Estimates, from a fitted model

ML-estimated hardness [GPa]:
MnF$_{12}$ is 1.06
YCr$_{2}$B$_{3}$ is 17.3
O$_{0.8}$Fe$_{0.2}$ is 1.65
Ag$_{2}$Pb$_{3}$Se$_{4}$ is 0.62
GePtW is 7.3
Ti5C3Si2 is 4.16
CsNa2P17 is 2.74
Fe$_{2.01}$Mn$_{0.0285}$Sr$_{0.0015}$Mo$_{2.98}$O$_{8}$ is 6.2